CuMg₄Al₉Si₉O₃₆ (P2, no. 3) by ML-r²SCAN → electronic contribution to the dielectric constant from r2SCAN 2.84
K₂TeBr₆ (P2₁/c, no. 14) by ML-r²SCAN+rVV10 → CBM effective mass 0.90 m_0
β-Mo₂N(001) deposited on cubic SrTiO₃(100) by ML-r²SCAN+rVV10 with HSE06 band edges (remark: this method failed a lab check) → n-SBH 0.28 eV
interface between AgMg(110) and C-terminated Ti₃AlC(111) by ML-r²SCAN+rVV10 (remark: this method failed a lab check) → interface separation energy 2.60 J m-2
Mg4Si3Se3S2 (R3), interstitial Ge by an ML model of the study of a defect (r²SCAN+rVV10, against HSE06's band edges) (remark: further charges may be stable) → defect formation energy E_f (E_F at midgap, most favorable chemical potentials) 2.70 eV
Y₂RhPtIn₄ (Amm2, no. 38) by ML-r²SCAN → bulk elastic modulus 97 GPa
interface between Al(001) and Li₂O(111) by ML-r²SCAN+rVV10 (remark: this method failed a lab check) → interface separation energy 0.42 J m-2
BaAl(BO₃)F₂ (P-62c, no. 190), substitutional Be impurity at the B site (BeB) by ML-r²SCAN with HSE06 band edges (remark: further charges may be stable) → (0/1-) defect level above the top of the valence band 2.02 eV
Y₂AuZrN₂ (P6₃/mmc, no. 194) by ML-GGA-PBEsol → bulk elastic modulus 145 GPa
Rb₂CdGeTe₄ (P-3c1, no. 165), temperature: 300 by ML-r²SCAN+rVV10 → r2SCAN-BTE orientationally averaged lattice thermal conductivity at 300 K in the isotopically pure limit 0.43 W/(m K)
Pa₅ZrC₄ (C2/m, no. 12), (20-1)-oriented surface by ML-r²SCAN → surface energy σ 1.62 J m-2
LaNdGdSO (I4/mmm, no. 139) by ML-r²SCAN → modulus of rigidity (G) 41.2 GPa
Cs₂Sc₂GeTe₆ (Cmc2₁, no. 36) by ML-r²SCAN and r²SCAN+rVV10 → optical permittivity ε_opt 7.73
Ta2Al2C (P63/mmc), (10-12) surface by ML-r²SCAN+rVV10 → surface energy σ 2.39 J m-2
cubic Laves phase PrPt₂(111) deposited on cubic LiCl(100) by ML-r²SCAN+rVV10 with HSE06 band edges (remark: this method failed a lab check; 4f levels left out) → n-SBH 3.09 eV
GaAsS3 (Cmc21), (110) surface by ML-r²SCAN+rVV10 → surface energy σ 0.27 J m-2
a-Ti₀.₈₃Te₀.₁₇O₂ by ML-r²SCAN+rVV10 (remark: a learned potential made the glass) → energy of formation from the elements -2.91 eV atom⁻¹
MoSn₄ (P6₃mc, no. 186), (10-14)-oriented surface by ML-r²SCAN → surface energy σ 0.77 J m-2
Ba₁₂HfZr₂P₅C₁₀ (P-42m, no. 111) by ML-r²SCAN → bulk elastic modulus 42.1 GPa
a-Al₀.₈₈Y₀.₀₉La₀.₀₃O₁.₅ by ML-HSE (remark: a learned potential made the glass) → estimated band gap (tail states included) 5.27 eV
Y₃Ta/a-HfO₂ stack by ML-r²SCAN (remark: a learned potential made the glass; this method failed a lab check) → gate electrode EWF 3.29 eV
Ag2Nb3WO12 (R-3m) by ML-r²SCAN+U → modulus of rigidity (G) 57 GPa
PbTiO₃–YInO₃ heterointerface, coherently strained to (001)-oriented Ba₀.₅Pb₀.₅TiO₃ by an ML model of a dielectric-dependent hybrid with spin–orbit coupling (remark: this method failed a lab check) → CBO (second layer − the first layer) 1.53 eV
Nb₁₅Co₂NiAu₃ (Pmm2, no. 25) by ML-r²SCAN → modulus of rigidity (G) 78 GPa